| Crystal | Theory | Remark | Conduction band offset of the second layer with respect to the first layer [eV] |
|---|---|---|---|
| In₀.₆₈₇₅Ga₀.₃₁₂₅As₀.₅₆₂₅P₀.₄₃₇₅/Al₀.₃₁₂₅In₀.₆₈₇₅As heterojunction on a (001) AlSb substrate | ML-HSE06+SOC | this method failed a lab check | 0.19 |
| Ge/Mg₀.₇₅Cd₀.₂₅S heterojunction on a (110) Si₀.₇₅Ge₀.₂₅ substrate | ML-HSE06+SOC | this method failed a lab check | 0.14 |
| Zn₀.₇₅Mg₀.₂₅O/Zn₀.₆₈₇₅Mg₀.₃₁₂₅O heterojunction on a (101̄0) ZnO substrate | ML-HSE06+SOC | this method failed a lab check | 0.08 |
| In0.5Al0.0625Ga0.4375As/In0.75Al0.25As on In0.5625Al0.4375As(001) | ML-HSE06+SOC | this method failed a lab check | 0.11 |
| In₀.₁₂₅Al₀.₈₇₅As₀.₂₅Sb₀.₇₅/GaSb heterojunction on a (001) AlAs₀.₁₂₅Sb₀.₈₇₅ substrate | ML-HSE06+SOC | this method failed a lab check | -0.36 |
| In₀.₁₈₇₅Al₀.₈₁₂₅As₀.₇₅P₀.₂₅/AlP₀.₁₈₇₅As₀.₈₁₂₅ heterojunction on a (001) InP substrate | ML-HSE06+SOC | this method failed a lab check | -0.12 |
| Ga₀.₈₇₅Al₀.₁₂₅P/GaP₀.₆₂₅As₀.₃₇₅ heterojunction on a (001) AlP substrate | ML-HSE06+SOC | this method failed a lab check | 0.11 |
| In0.5Ga0.5As0.75Sb0.25/Cd0.75Mg0.25Se0.9375Te0.0625 on ZnTe(001) | ML-HSE06+SOC | this method failed a lab check | 0.32 |
| Si0.75Ge0.125Sn0.125/Si0.25Ge0.75 on Si0.78125Ge0.21875(110) | ML-HSE06+SOC | this method failed a lab check | 0.31 |
| Hg₀.₀₆₂₅Zn₀.₉₃₇₅S₀.₈₇₅Se₀.₁₂₅/Ge heterojunction on a (001) ZnSe substrate | ML-HSE06+SOC | this method failed a lab check | -0.03 |
| Al₀.₅In₀.₅As/In₀.₈₁₂₅Al₀.₁₈₇₅As₀.₂₅P₀.₇₅ heterojunction on a (110) GaP substrate | ML-HSE06+SOC | this method failed a lab check | 0.03 |
| Mg₀.₈₇₅Cd₀.₁₂₅S/In₀.₅Al₀.₅As₀.₉₃₇₅Sb₀.₀₆₂₅ heterojunction on a (001) InP substrate | ML-HSE06+SOC | this method failed a lab check | -0.41 |
| Ge/MgS0.9375Te0.0625 on Si0.5Ge0.5(001) | ML-HSE06+SOC | this method failed a lab check | 0.31 |
| ZnTe₀.₁₈₇₅Se₀.₈₁₂₅/Al₀.₆₂₅In₀.₃₇₅As heterojunction on a (001) InP substrate | ML-HSE06+SOC | this method failed a lab check | 0.11 |
| InAs/Hg₀.₅Mg₀.₅S₀.₆₂₅Te₀.₃₇₅ heterojunction on a (001) InP substrate | ML-HSE06+SOC | this method failed a lab check | 0.30 |
| Al0.5625Ga0.4375As/Al0.125Ga0.875As0.875P0.125 on InP(001) | ML-HSE06+SOC | this method failed a lab check | -0.34 |
| Cd₀.₇₅Zn₀.₂₅Se/In₀.₈₇₅Ga₀.₁₂₅As₀.₆₈₇₅P₀.₃₁₂₅ heterojunction on a (001) InP substrate | ML-HSE06+SOC | this method failed a lab check | -0.12 |
| GaP0.0625Sb0.9375/GaSb on GaSb(001) | ML-HSE06+SOC | this method failed a lab check | 0.07 |
| Ga₀.₆₂₅Al₀.₃₇₅P/Al₀.₉₃₇₅Ga₀.₀₆₂₅As₀.₁₂₅P₀.₈₇₅ heterojunction on a (001) In₀.₂₅Al₀.₇₅As substrate | ML-HSE06+SOC | this method failed a lab check | -0.12 |
| Si0.03125Ge0.96875/Si0.1875Ge0.6875Sn0.125 on GaAs(110) | ML-HSE06+SOC | this method failed a lab check | -0.09 |
| Ga₀.₅₆₂₅In₀.₄₃₇₅As/AlSb₀.₁₈₇₅As₀.₈₁₂₅ heterojunction on a (001) In₀.₃₇₅Ga₀.₆₂₅As substrate | ML-HSE06+SOC | this method failed a lab check | 0.61 |
| InAs/InSb₀.₅P₀.₅ heterojunction on a (001) InAs substrate | ML-HSE06+SOC | this method failed a lab check | 0.52 |
| In₀.₈₇₅Ga₀.₁₂₅As₀.₄₃₇₅P₀.₅₆₂₅/Si₀.₈₇₅Ge₀.₀₆₂₅Sn₀.₀₆₂₅ heterojunction on a (001) Si substrate | ML-HSE06+SOC | this method failed a lab check | -0.04 |
| In₀.₁₂₅Ga₀.₈₇₅As₀.₁₂₅Sb₀.₈₇₅/AlSb₀.₅As₀.₅ heterojunction on a (001) GaSb substrate | ML-HSE06+SOC | this method failed a lab check | 0.34 |
| Al₀.₅Ga₀.₅As₀.₉₃₇₅P₀.₀₆₂₅/Al₀.₇₅In₀.₂₅As heterojunction on a (110) InP substrate | ML-HSE06+SOC | this method failed a lab check | 0.23 |
| GaSb/In₀.₅Ga₀.₅As₀.₉₃₇₅Sb₀.₀₆₂₅ heterojunction on a (001) InAs substrate | ML-HSE06+SOC | this method failed a lab check | -0.83 |
| Ga₀.₁₈₇₅Al₀.₈₁₂₅N/In₀.₃₁₂₅Al₀.₄₃₇₅Ga₀.₂₅N heterojunction on a (0001) AlN substrate | ML-HSE06+SOC | this method failed a lab check | -1.53 |
| Ga₀.₅In₀.₅P/Al₀.₂₅In₀.₇₅As heterojunction on a (001) GaAs substrate | ML-HSE06+SOC | this method failed a lab check | -0.41 |
| In₀.₅Ga₀.₅As₀.₅P₀.₅/GaP₀.₁₂₅As₀.₈₇₅ heterojunction on a (001) GaAs substrate | ML-HSE06+SOC | this method failed a lab check | 0.16 |
| Ga₀.₃₁₂₅In₀.₆₈₇₅As/In₀.₁₈₇₅Al₀.₈₁₂₅As₀.₃₁₂₅Sb₀.₆₈₇₅ heterojunction on a (001) In₀.₆₈₇₅Ga₀.₃₁₂₅As substrate | ML-HSE06+SOC | this method failed a lab check | 1.14 |
| ZnS0.375Se0.625/In0.3125Al0.6875As0.125P0.875 on GaAs(001) | ML-HSE06+SOC | this method failed a lab check | -0.01 |
| Hg0.5625Zn0.3125Cd0.125S0.125Se0.875/AlAs0.375Sb0.625 on MgS0.5Te0.5(110) | ML-HSE06+SOC | this method failed a lab check | 1.52 |